Estimates for ideal, clean interfaces

ML-r2SCAN+rVV10 run on beryllium selenide (111)A [F-43m] deposited on KYS2(0001) [R-3m] finished: work of separation W_sep = 0.2 J/m²
ML-r2SCAN+rVV10 run on calcium cyanamide (01-12) [R-3m] deposited on CuPN2(110) [I-42d] finished: work of separation W_sep = 1 J/m²
ML-r2SCAN+rVV10 run on P63/mmc Ru(10-11) on P-3m1 AgScSe2(10-12) (remark: this method failed a lab check: work of separation) finished: work of separation W_sep = 2.1 J/m²
ML-r2SCAN+rVV10 run on Pnma IrGe(011) on P42/mnm IrO2(101) finished: work of separation W_sep = 1.8 J/m²
ML-r2SCAN+rVV10 run on CoGa3(100) [P42/mnm] deposited on copper(110) [Fm-3m] finished: work of separation W_sep = 2.8 J/m²
ML-r2SCAN+rVV10 run on aluminum(111) [Fm-3m] deposited on cesium fluoride (110) [Fm-3m] (remark: this method failed a lab check: work of separation) finished: work of separation W_sep = 0.6 J/m²
ML-r2SCAN+rVV10 run on Ir3Ge7(100) [Im-3m] deposited on magnesium(0001) [P63/mmc] finished: work of separation W_sep = 1.9 J/m²
ML-r2SCAN+rVV10 run on tin dioxide (100) [P42/mnm] deposited on yttrium scandate (001) [Pnma] finished: work of separation W_sep = 3 J/m²
ML-r2SCAN+rVV10 run on lithium orthotantalate (001) [C2/c] deposited on rubidium auride (100) [Pm-3m] finished: work of separation W_sep = 0.5 J/m²
ML-r2SCAN+rVV10 run on gold(111) [Fm-3m] deposited on cadmium metaarsenate (10-11) [P-31m] (remark: this method failed a lab check: work of separation) finished: work of separation W_sep = 0.6 J/m²
ML-r2SCAN+rVV10 run on lanthanum(0001) [P63/mmc] deposited on titanium trialuminide (001) [I4/mmm] finished: work of separation W_sep = 2.5 J/m²
ML-r2SCAN+rVV10 run on Fm-3m TbAs(100) on Pm-3m ThRh3(111) finished: work of separation W_sep = 2.5 J/m²
ML-r2SCAN+rVV10 run on tungsten carbide (10-10) [P-6m2] deposited on strontium zirconate (100) [Pm-3m] (remark: this method failed a lab check: work of separation) finished: work of separation W_sep = 1.2 J/m²
ML-r2SCAN+rVV10 run on platinum(111) [Fm-3m] deposited on Ag2BaSnSe4(001) [I222] (remark: this method failed a lab check: work of separation) finished: work of separation W_sep = 1.8 J/m²
ML-r2SCAN+rVV10 run on Pm-3m NbIr3(110) on P4mm BaTiO3(100) (remark: this method failed a lab check: work of separation) finished: work of separation W_sep = 2.3 J/m²
ML-r2SCAN+rVV10 run on magnesium diboride (10-11) [P6/mmm] deposited on molybdenum phosphide (0001) [P-6m2] finished: work of separation W_sep = 4.7 J/m²
ML-r2SCAN+rVV10 run on I41/amd Sn(100) on Fdd2 Sr3P4(110) (remark: this method failed a lab check: work of separation) finished: work of separation W_sep = 0.8 J/m²
ML-r2SCAN+rVV10 run on barium zinc oxysulfide (010) [Cmcm] deposited on cadmium sulfide (100) [F-43m] finished: work of separation W_sep = 0.9 J/m²
ML-r2SCAN+rVV10 run on calcium carbonate (10-11) [R-3c] deposited on nickel phosphorus trisulfide (001) [C2/m] finished: work of separation W_sep = 0.3 J/m²
ML-r2SCAN+rVV10 run on terbium(10-11) [P63/mmc] deposited on scandium diboride (10-11) [P6/mmm] finished: work of separation W_sep = 2.7 J/m²
ML-r2SCAN+rVV10 run on RbSmS2(10-14) [R-3m] deposited on phosphorus pentoxide (100) [Pnma] finished: work of separation W_sep = 0.3 J/m²
ML-r2SCAN+rVV10 run on Pd3Te2(110) [Cmcm] deposited on RbDyO2(10-14) [R-3m] (remark: this method failed a lab check: work of separation) finished: work of separation W_sep = 0.9 J/m²
ML-r2SCAN+rVV10 run on lanthanum monoselenide (100) [Fm-3m] deposited on yttrium orthovanadate (110) [I41/amd] (remark: this method failed a lab check: work of separation) finished: work of separation W_sep = 1.1 J/m²
ML-r2SCAN+rVV10 run on ruthenium aluminide (110) bonded to corundum-structured alumina(0001) (remark: this method failed a lab check: a work of adhesion's change between two substrates) finished: work of separation W_sep = 1.4 J/m²